Estimates, from a fitted model

Columns: ML-estimated average volume per atom [Å³]; ML-estimated enthalpy of formation from the elements [eV per atom]
UK₂P₂O₉ = 15.9 -2.82
Am₂As₃O₁₀ = 13.6 -2.30
Ba2ThO6 = 16.5 -2.80